Estimates, from a fitted model

For each compound: ML-estimated bulk modulus B [GPa]; ML-estimated formation enthalpy [eV/atom]
Ir0.62Cr0.38O2: 280, -1.3
Cd0.02Mg0.98Se: 63, -1.5
Fe0.5Zr0.32Cl3.68: 14, -1.3
Nb0.78Rh0.22: 210, -0.24
NaScS2O8: 41, -2.2
Sr0.2Ca0.8Se: 51, -2.3
MgIn2GeSe6: 34, -0.74
S0.2Te0.8: 20, 0.00
LaFeAsO0.96F0.04: 90, -2.0
Tb2Ti3K2O10: 130, -3.3
LaCrAs3: 100, -0.8
Fe5P3: 170, -0.48
Sc0.2Y0.8N0.91: 180, -2.0
SrMnH9: 32, -0.16
CoAl2Se4: 43, -0.9
DyLuBi4O9: 79, -2.1
NaEuO2: 90, -2.8
InP0.5Sb0.5: 58, -0.23
BaP: 37, -1.2
LiAg3Rh0.8Sc1.2O6: 120, -1.6
Fe1.8Sc0.2O3: 210, -1.9
Ba0.99Sb0.01: 9, -0.05
LaTi0.5Hf0.5AsO6: 120, -2.9
CdN3: 39, 0.53
Zn(BrO3)2: 21, -0.36
Cs3DySc2O6: 75, -3.0
Ta0.28Eu0.72: 25, 0.05
ZnBInO4: 160, -2.2
ReAs2: 180, -0.18
Ba0.01Sr0.99O: 90, -3.1
Pt2Sb: 180, -0.36
HfBr4O12: 28, -0.49